Estimated by a model fitted to DFT

Q: What does ML-estimated r2SCAN+rVV10 give for the GaP(100) [F-43m]/ZnGa2Se4(100) [I-4] interface?
A: The ideal work of separation is 0.68 J/m2.

Q: What does ML-estimated r2SCAN+rVV10 give for the NaHoS2(0001) [R-3m]/K2PdCl4(100) [P4/mmm] interface?
A: The ideal work of separation is 0.73 J/m2.

Q: What does ML-estimated r2SCAN+rVV10 give for the Fe3Al(111) [Fm-3m]/VTc(111) [Pm-3m] interface?
A: The ideal work of separation is 6.3 J/m2.

Q: What does ML-estimated r2SCAN+rVV10 give for the BaTe2(101) [I4/mcm]/SrH2(100) [Pnma] interface?
A: The ideal work of separation is 0.9 J/m2.

Q: What does ML-estimated r2SCAN+rVV10 give for the ZrSi2(001) [Cmcm]/La2O3(01-11) [P-3m1] interface (remark: this method failed a lab check: work of separation)?
A: The ideal work of separation is 1.42 J/m2.

Q: What does ML-estimated r2SCAN+rVV10 give for the YCu5(10-10) [P6/mmm]/Sn(110) [I41/amd] interface?
A: The ideal work of separation is 2.31 J/m2.

Task: estimate the ML-estimated r2SCAN+rVV10 result for Au(001) on Ti-ended Ti2SnC(0001) (211 MAX structure) (remark: this method has passed no lab check, and failed one on pairs that react).
Answer: ideal work of separation 4.34 J/m2

Task: estimate the ML-estimated r2SCAN+rVV10 result for the NdMg2(111) [Fd-3m]/Ru(0001) [P63/mmc] interface.
Answer: ideal work of separation 3.49 J/m2

Q: What does ML-estimated r2SCAN+rVV10 give for the V2AlC(0001) [P63/mmc]/SrAgP(10-12) [P63/mmc] interface (remark: this method failed a lab check: work of separation)?
A: The ideal work of separation is 2.57 J/m2.

Task: estimate the ML-estimated r2SCAN+rVV10 result for the YZn(100) [Pm-3m]/ZnS(10-10) [P63mc] [4H polytype] interface (remark: this method failed a lab check: work of separation).
Answer: ideal work of separation 2.09 J/m2

Q: What does ML-estimated r2SCAN+rVV10 give for the YCu5(10-10) [P6/mmm]/Al(100) [Fm-3m] interface?
A: The ideal work of separation is 2.68 J/m2.

Task: estimate the ML-estimated r2SCAN+rVV10 result for the BiVO4(110) [C2/c]/MgSiN2(120) [Pna21] interface.
Answer: ideal work of separation 1.56 J/m2